# Surrogate-model predictions for possibly hypothetical materials (not simulated directly)

Task: estimate the ML-HSE06 result for amorphous silicon-arsenic-selenium-sulfur (7 at.% Si, 36 at.% As, 43 at.% Se and 14 at.% S) (remark: a learned potential made the glass).
Answer: predicted E_gap (excl. tail states) 2.39 eV

Q: What does ML-r²SCAN give for Li3O6TaZn2 (C2/m, no. 12)?
A: The mh is 1.92 m_0.

Task: estimate the ML-r²SCANh result for Al2O6Sr3 (R-3, no. 148).
Answer: predicted electronic band gap 4.86 eV

Task: estimate the ML model of a learned potential result for amorphous Sb22Ga8Ge14Te44Se12.
Answer: density 5.56 g/cm3

Q: What does ML-r²SCAN give for AlCoMgNi (F-43m, no. 216)?
A: The plasma energy ħω_p is 4.35 eV.

Q: What does ML-r²SCAN with HSE06 band edges give for fluorine on the oxygen site (F_O) in GaO4P (P3121, no. 152) (in the growth that favours it most) (remark: further charges may be stable)?
A: The energy of defect formation with the Fermi level at the gap centre is 0.70 eV.

Q: What does ML-r²SCAN give for a-Si20.9La15.8O58.9N4.4 (remark: a learned potential made the glass)?
A: The formation energy E_f is -3.16 eV atom⁻¹.

Q: What does ML-r²SCAN give for Ba14Y7Sc3 (P3)?
A: The predicted electronic band gap is 0.00 eV.

Task: estimate the ML-r²SCAN+rVV10 result for amorphous Si83Na11Co6 oxide (remark: a learned potential made the glass).
Answer: elastic modulus 63 GPa

Q: What does ML-r²SCAN+rVV10 with HSE06 band edges give for monolayer ZrNCl in contact with AuIn2(111) (remark: this method failed a lab check)?
A: The Schottky barrier height for electrons is 0.16 eV.

Task: estimate the ML-r²SCAN with HSE06's shift result for amorphous Zr47Si18N18Y17 oxide (remark: a learned potential made the glass; this method failed a lab check).
Answer: predicted Tauc gap 4.51 eV

Q: What does ML-GGA-PBEsol give for Pr9Nd3U4Cl12O24 (P2221) (remark: 4f levels left out)?
A: The predicted electronic band gap is 1.19 eV.

Q: What does ML-DD-RSH-CAM give for P on O's site in ZnYOP (C2/c) (remark: further charges may be stable)?
A: The (0/−) charge transition level above the VBM is 0.68 eV.

Q: What does ML-r²SCAN give for largely disordered Cd3Al on an a-SiO2 substrate (remark: a learned potential made the glass)?
A: The unrelaxed interfacial separation energy per unit area is 0.32 J/m2.

Q: What does ML-r²SCAN give for amorphous Ta-doped SiO2 (4 cation % Ta) (remark: a learned potential made the glass)?
A: The predicted bandgap with tail states is 4.99 eV.

Task: estimate the ML-r²SCAN+rVV10 result for Se3Si2 (P-3, no. 147).
Answer: average electron effective mass 0.83 m_0

Task: estimate the ML-r²SCAN result for amorphous SiO2/HfO2 with an oxide layer of 75% Eu and 25% Ho (remark: a learned potential made the glass; this method failed a lab check; the HfO2 is largely crystalline).
Answer: Vt shift -0.397 V

Task: estimate the ML-r²SCAN result for BCuNi3Sc (P6/mmm, no. 191).
Answer: electrical resistivity at 300 K 16.4 micro-ohm cm

Q: What does ML-r²SCAN give for Fe at infinite dilution in bcc Ta?
A: The solution energy relative to the elemental solute is 0.37 eV.

Q: What does ML-r²SCAN+rVV10 give for a film of orthorhombic PdSe2(001) on orthorhombic K2Se3(010) (remark: this method failed a lab check)?
A: The work of separation (WoS) is 0.42 J/m2.

Q: What does ML-r²SCAN give for Ca2Ga2O5 (Pbca, no. 61) (at 300 K)?
A: The lattice thermal conductivity κl in the absence of isotopic disorder is 2.59 W/(m K).

Q: What does an ML model of the study of adsorption in HSE06 (starting from r²SCAN+rVV10's structures) give for a (110)-oriented surface of As2Li3Sn3 (Cmcm, no. 63)?
A: The HSE06 adsorption energy of O is -0.07 eV.

Task: estimate the ML-r²SCAN+rVV10 on a learned potential's paths result for interstitial aluminum (Al_i) diffusion in Al4NaO27Re4W3 (Pc, no. 7) (path: the easiest).
Answer: barrier height for migration 1.28 eV

Task: estimate the ML-r²SCAN+rVV10 result for a (110)-oriented surface of CsCuHfSSe2 (Cmcm, no. 63).
Answer: E_surf 0.50 J/m2

Q: What does ML-r²SCAN give for a-Te-W-O (cation ratio Te:W = 61:39) (remark: a learned potential made the glass)?
A: The total dielectric constant (electronic + ionic) is 22.6.

Q: What does ML-r²SCAN give for a (001)-oriented surface of HgLi2Tl (P4/mmm, no. 123)?
A: The r²SCAN adsorption energy of CO is -0.67 eV.

Task: estimate the ML-r²SCAN result for Ba3Ge2O18PbTi3 (P312, no. 149).
Answer: mh 4.6 m_0

Task: estimate the ML-r²SCAN+rVV10 result for a-Bi-Pb-Si-O (cation ratio Bi:Pb:Si = 65:27:8) (remark: a learned potential made the glass).
Answer: elastic modulus 35.2 GPa

Task: estimate the ML-r²SCAN result for a (1-20)-oriented surface of Hf35N18Y (P1, no. 1).
Answer: E_surf 2.27 J/m2

Task: estimate the ML-HSE06 result for lithium on the beryllium site (Li_Be) in Be2STe (I-42d, no. 122) (remark: further charges may be stable).
Answer: (0/−) charge transition level above the VBM 0.51 eV

Q: What does ML-r²SCAN+rVV10 give for the CoAl(110)–polar orthorhombic hafnia-type ZrO2(110) interface (remark: this method failed a lab check)?
A: The interfacial cleavage energy is 1.74 J/m2.

Q: What does ML-r²SCAN+rVV10 give for S and Ni on each other's sites in Ni9S8 (Fm-3m) (charge: 0)?
A: The site-exchange energy for two neighboring atoms is 3.60 eV.